Estimated by a model fitted to DFT

GaInO4Zn [P2/m], (Si_O + Ge_In) complex, atomically ordered alloy by estimated hybrid DFT (HSE06) → binding energy (positive if they attract) (Ge_In(+1) + Si_O(+2) → Ge_In–Si_O(+3)) 0.35 eV
alpha-quartz GeO2, (Sn_Ge + Sc_Ge) complex by ML-hybrid DFT (HSE06) → binding energy (positive if they attract) (Fermi level at the host's own trapped hole's level) 0.29 eV
bixbyite In2O3 [Ia-3], (Cu_i + Ta_In) complex by ML-predicted hybrid DFT (HSE06) → binding energy (positive if they attract) (Fermi level at the host's own trapped hole's level) -1.49 eV
Si2N2O [Cmc21], Ge on Si's site next to interstitial H by estimated hybrid DFT (HSE06) → binding energy (positive if they attract) (Ge_Si(0) + H_i(+1) → Ge_Si–H_i(+1)) 0.2 eV
wurtzite AlN, (Sn_Al + Ni_Al) complex by surrogate hybrid DFT (HSE06) → binding energy (positive if they attract) (Ni_Al(-1) + Sn_Al(-1) → Ni_Al–Sn_Al(-2)) 0.04 eV
wurtzite GaN [P63mc], Ta on Ga's site next to interstitial Be by estimated hybrid DFT (HSE06) → binding energy (positive if they attract) (between neutral defects) 0.79 eV
HfZrO4 [Pc], interstitial H next to interstitial Hf, an ordered alloy by ML-estimated hybrid DFT (HSE06) → binding energy (positive if they attract) (H_i(-1) + Hf_i(+2) → H_i–Hf_i(+1)) 1.08 eV
zinc-blende AlAs [F-43m], (Nb_Al + Ga_As) complex by surrogate hybrid DFT (HSE06) → binding energy (positive if they attract) (between neutral defects) 1.91 eV
β-Ga2O3 [C2/m], (F_i + Ti_Ga) complex by ML-predicted hybrid DFT (HSE06) → binding energy (positive if they attract) (between neutral defects) 2.99 eV
4H-SiC [P63mc], Ge on Si's site next to interstitial Cu by estimated hybrid DFT (HSE06) → binding energy (positive if they attract) (between neutral defects) 0.05 eV
zinc-blende GaP, (Li_Ga + C_Ga) complex by surrogate hybrid DFT (HSE06) → binding energy (positive if they attract) (Fermi level at mid-gap) 1.1 eV
h-BN, (Vac_N + Sc_B) complex by estimated hybrid DFT (HSE06) → binding energy (positive if they attract) (Sc_B(0) + v_N(+1) → Sc_B–v_N(+1)) 2.86 eV